Surrogate-model predictions

ML-estimated r²SCAN+rVV10 run on tetragonal ZrH2 (112) with a cubic LaTe (100) overlayer finished: work of separation W_sep = 1.21 J/m2
ML-estimated r²SCAN+rVV10 run on Pm-3m SmRh(100) on Cmmm CdUO4(010) (remark: this method failed a lab check: work of separation) finished: work of separation W_sep = 3 J/m2
ML-estimated r²SCAN+rVV10 run on orthorhombic SrBi2Ta2O9 (110) with a hexagonal Zr (0001) overlayer (remark: this method failed a lab check: work of separation) finished: work of separation W_sep = 3.36 J/m2
ML-estimated r²SCAN+rVV10 run on P63/mmc Ho(10-10) on P63mc MoN(10-10) finished: work of separation W_sep = 3.86 J/m2
ML-estimated r²SCAN+rVV10 run on Pm-3m YPt3(110) on I4/mmm Tb2O2Te(103) (remark: this method failed a lab check: work of separation) finished: work of separation W_sep = 2.15 J/m2
ML-estimated r²SCAN+rVV10 run on orthorhombic Sb2Se3 (100) with a tetragonal Pd4Se (001) overlayer (remark: this method failed a lab check: work of separation) finished: work of separation W_sep = 1.84 J/m2
ML-estimated r²SCAN+rVV10 run on orthorhombic Cu2GeTe3 (010) with a 413 MAX phase AlTi4N3 (0001) overlayer finished: work of separation W_sep = 2.68 J/m2
ML-estimated r²SCAN+rVV10 run on α2-Ti3Al (0001) with a hexagonal LaCu2 (0001) overlayer finished: work of separation W_sep = 3.42 J/m2
ML-estimated r²SCAN+rVV10 run on F-43m NiMnSb(111) on I41/a BaWO4(112) (remark: this method failed a lab check: work of separation) finished: work of separation W_sep = 1.28 J/m2
ML-estimated r²SCAN+rVV10 run on trigonal HfS2 (0001) with a rhombohedral Ca2Pt3O8 (0001) overlayer finished: work of separation W_sep = 0.55 J/m2
ML-estimated r²SCAN+rVV10 run on cubic CdSe (110) with an orthorhombic RuP2 (101) overlayer finished: work of separation W_sep = 0.98 J/m2
ML-estimated r²SCAN+rVV10 run on rhombohedral Sr3P2O8 (0001) with a hexagonal NbSe2 (0001) overlayer (remark: this method failed a lab check: work of separation) finished: work of separation W_sep = 0.37 J/m2
ML-estimated r²SCAN+rVV10 run on β-W (111) with a hexagonal NbSe2 (0001) overlayer finished: work of separation W_sep = 2.85 J/m2
ML-estimated r²SCAN+rVV10 run on bcc W (111) with a hexagonal Ho (10-10) overlayer finished: work of separation W_sep = 3.96 J/m2
ML-estimated r²SCAN+rVV10 run on α-BiTaO4 (010) with a pyroxene-type BiGaO3 (010) overlayer finished: work of separation W_sep = 1.54 J/m2
ML-estimated r²SCAN+rVV10 run on Pnma ThS2(100) on F-43m InAs(100) finished: work of separation W_sep = 1.39 J/m2
ML-estimated r²SCAN+rVV10 run on orthorhombic PtGe (101) with an α-Pa (110) overlayer finished: work of separation W_sep = 3.7 J/m2
ML-estimated r²SCAN+rVV10 run on rutile RuO2 (110) with a CsCl-type NdZn (111) overlayer finished: work of separation W_sep = 4.06 J/m2
ML-estimated r²SCAN+rVV10 run on Pm-3m BaSnO3(110) on Pnma LaYO3(001) finished: work of separation W_sep = 2.86 J/m2
ML-estimated r²SCAN+rVV10 run on P63/mmc Zr(0001) on Pnma SrZnO2(001) (remark: this method failed a lab check: work of separation) finished: work of separation W_sep = 4.01 J/m2
ML-estimated r²SCAN+rVV10 run on P-6m2 GaSe(0001) on R-3m CaCN2(01-12) finished: work of separation W_sep = 0.28 J/m2
ML-estimated r²SCAN+rVV10 run on orthorhombic Ir3Si4 (100) with a cubic TiC (100) overlayer finished: work of separation W_sep = 3.16 J/m2
ML-estimated r²SCAN+rVV10 run on cubic MgAu (111) with a cubic TaN (100) overlayer finished: work of separation W_sep = 1.57 J/m2
ML-estimated r²SCAN+rVV10 run on tetragonal CdGeAs2 (100) with a rhombohedral MoB2 (10-14) overlayer (remark: this method failed a lab check: work of separation) finished: work of separation W_sep = 1.68 J/m2